compound & symmetry & method & remark & result \\
\hline
SrCaLu8Zn2O16 & P21 & ML-DFT-r2SCAN & - & low-frequency dielectric constant 16.6 \\
AuIn7Y24O48 & No. 1 & ML-DFT-HSE06 & - & predicted E_gap 2.63 eV \\
ScCu2Ga deposited on 6H-SiC (0001) & - & ML-r2SCAN with HSE06 band edges & this method failed a lab check & Ec − EF at the interface 1.03 eV \\
La2Y4Pt51 (110) surface & No. 46 & ML-DFT-r2SCAN & - & E_surf 1.58 J/m2 \\
GaTe monolayer in contact with Sn (101) & - & ML-r2SCAN+rVV10 & - & energy per unit area to separate the interface into unrelaxed slabs 0.30 J/m2 \\
Cs2AgGdBr6 & No. 225 & ML-DFT-HSE06 & - & predicted E_gap 4.51 eV \\
Pm-3m Sr3SnO(100) on Fm-3m MgO(100) & - & ML-r2SCAN+rVV10 with HSE06 band edges & this method failed a lab check & Ec − EF at the interface 2.80 eV \\
Ag2Pd2Ga3 & Pmma & ML-DFT-r2SCAN & - & modulus of rigidity (G) 34.0 GPa \\